# Properties predicted by machine learning for real and hypothetical materials (not first-principles results)

[ML-r²SCAN with HSE06's shift] non-crystalline La₀.₆₁Hf₀.₂₃Si₀.₁Al₀.₀₆O₁.₄₀₅N₀.₁₇₄ (remark: a learned potential made the glass; this method failed a lab check): predicted optical band gap Eg from the Tauc plot = 4.17 eV
[ML-r²SCAN with HSE06's shift] amorphous Hf54Si32Sc14 oxide (remark: a learned potential made the glass; this method failed a lab check): predicted optical band gap Eg from the Tauc plot = 5.79 eV
[ML-r²SCAN with HSE06's shift] non-crystalline Hf₀.₈₉Al₀.₀₆Zr₀.₀₅O₁.₃₈₄N₀.₃₉ (remark: a learned potential made the glass; this method failed a lab check): predicted optical band gap Eg from the Tauc plot = 3.87 eV
[ML-r²SCAN with HSE06's shift] amorphous As21Ge17Se62 (remark: a learned potential made the glass; this method failed a lab check): predicted optical band gap Eg from the Tauc plot = 1.68 eV
[ML-r²SCAN with HSE06's shift] non-crystalline (SiO₂)₀.₆₄₉(Al₂O₃)₀.₂₇₇(Y₂O₃)₀.₀₇₄ (remark: a learned potential made the glass; this method failed a lab check): predicted optical band gap Eg from the Tauc plot = 6.46 eV
[ML-r²SCAN with HSE06's shift] amorphous Si90Y10 oxide (remark: a learned potential made the glass; this method failed a lab check): predicted optical band gap Eg from the Tauc plot = 6.83 eV
[ML-r²SCAN with HSE06's shift] amorphous Zr89W11 oxide (remark: a learned potential made the glass; this method failed a lab check): predicted optical band gap Eg from the Tauc plot = 4.36 eV
[ML-r²SCAN with HSE06's shift] non-crystalline (B₂O₃)₀.₃₂₄(PbO)₀.₄₄₁(Na₂O)₀.₁₄₇(ZrO₂)₀.₀₈₈ (remark: a learned potential made the glass; this method failed a lab check): predicted optical band gap Eg from the Tauc plot = 3.83 eV